Approximate values: calculated results with some random noise added.

The unrelaxed separation energy per unit area that approximate r2SCAN+rVV10 assigns to ZrSiTe/single-layer SnSe is 0.42 J m⁻².
The predicted valence band offset (Ba3As14 relative to Zr3GeO8) for a Ba3As14(001)/Zr3GeO8(001) junction, using approximate r2SCAN+rVV10 with HSE06 band edges, is 2.63 eV.
The approximate HSE06 hybrid DFT number for the interfacial segregation energy (Si bulk reference) of interfacial O_i in Si0.5Ge0.5/Si(111) (1.95×10¹⁴/cm²) (remark: the alloy is an ordered stand-in) is about -0.3 eV.
Checked the approximate r2SCAN meta-GGA interfacial segregation energy (Ge bulk reference) for interstitial oxygen at the interface of germanium grown on (001)-oriented silicon (0.84×10¹⁴/cm²) (remark: a nearly equal site gives another shift) and got about -1.7 eV.
In the case of an oxygen–silicon divacancy (Vac_O–Vac_Si) in hafnon (hafnium orthosilicate) (remark: the host may rearrange around v_O–v_Si(-4); v_O–v_Si(-4) may not be converged; v_O–v_Si can rearrange into a lower defect), the trap level E_t − E_v (3-/4-) from approximate HSE06 hybrid DFT is about 6.5 eV.
What does approximate r2SCAN meta-GGA give for the highest saddle-point energy for solute jumps of diffusion of nickel-site zinc via nickel vacancies in cubic Ni (nickel) (Fm-3m, cubic, fcc)? 0.77 eV.
For the Schottky barrier Φ_p for TiPt8 on top of GaN(000-1) (remark: this method failed its lab check), the approximate r2SCAN with HSE06 band edges value is about 2.72 eV.
With approximate r2SCAN meta-GGA, the free energy of grain boundary segregation for Sc in Ni at 850 K is about -0.9 eV.
For the Au host with Ge solute at T = 650 K, the free energy of grain boundary segregation at the approximate r2SCAN meta-GGA level of theory is about -0.3 eV.
Note that the approximate r2SCAN meta-GGA site-energy difference ΔE (In0.5Al0.5P interior − In0.5Ga0.5P interior) for Te_P at the In0.5Al0.5P/In0.5Ga0.5P(001) interface (1.55×10¹⁴/cm²) is about 0.22 eV.
The valence band offset (CaZn2P2 relative to MoTe2) that approximate r2SCAN+rVV10 with HSE06 band edges assigns to a CaZn2P2(0001)/hexagonal MoTe2(0001) junction is about 0.09 eV.
Going by approximate r2SCAN meta-GGA, the energy of the lowest-lying structure found with net charge -2 and pair distance 4.37 Å, referenced to the closest pair for a defect pair of a magnesium dopant on an aluminum site and a nitrogen dopant on an oxygen site (Mg_Al–N_O) in θ-aluminium oxide (C2/m, monoclinic) should be -0.80 eV.
Note on monolayer α-In2Se3 (octahedral In down) on NiAl(110) (remark: the sheet didn't stay whole): unrelaxed separation energy per unit area with approximate r2SCAN+rVV10 is about 1.87 J m⁻².
Q: What is the approximate HSE06 hybrid DFT E_bind (neutral pair from neutral constituents, positive if bound) for a defect pair of a nitrogen dopant on an oxygen site and a tantalum dopant on a zirconium site (N_O–Ta_Zr) in m-zirconium oxide? A: about 3.7 eV.
Modelling V3Ge on ZnO(10-10) (remark: this method failed its lab check) with approximate r2SCAN with HSE06 band edges, one finds that the Schottky barrier Φ_p is about 2.69 eV.
Using approximate dielectric-dependent hybrid + SOC, we find that the conduction band offset (β-Al0.75Ga1.25O3 relative to β-Al0.25In0.25Ga1.5O3) for β-Al0.25In0.25Ga1.5O3/β-Al0.75Ga1.25O3 on β-Ga2O3(010) is about 1.01 eV.
The approximate r2SCAN+rVV10 value of the work of separation W_sep for a film of LaSF(001) on SiC(110) [F-43m] is about 1.1 J m⁻².
